Estimated by a model fitted to DFT

estimated HSE06 run on wurtzite GaN, complex of La substituting for Ga and a N_i interstitial finished: neutral complex dissociation energy = 0.26 eV
estimated HSE06 run on c-In2O3, nearest-neighbour pair of the C-on-In substitution and the Fe_i defect finished: energy released by the reaction C_In(+1) + Fe_i(+3) → C_In–Fe_i(+4) = 0.57 eV